Surrogate-model predictions

| formula | symmetry | system | functional | remark | result |
|---|---|---|---|---|---|
| ZrHfO$_{4}$ | Pc | ($\mathrm{Hf_{Zr}}$–$\mathrm{V_{O}}$) defect complex, alloy with ordered site occupancy | estimated hybrid DFT (HSE06) | shallow levels aren't counted | transition level above valence band (-3/-4) 5.54 eV |
| hexagonal La2O3 | P-3m1 | C on O's site next to Ga on O's site | ML-predicted hybrid DFT (HSE06) | - | binding energy (positive if they attract) (between neutral defects) 2.48 eV |
| 3C-SiC | F-43m | vacancy-assisted diffusion of substitutional molybdenum on silicon sites, -2 charge state | estimated DFT (r2SCAN) | - | migration barrier 3.93 eV |
| monoclinic HfO$_{2}$ | - | ($\mathrm{Nb_{Hf}}$–$\mathrm{Hf_{i}}$) defect complex | surrogate hybrid DFT (HSE06) | shallow levels aren't counted | transition level above valence band (+2/+1) 4.11 eV |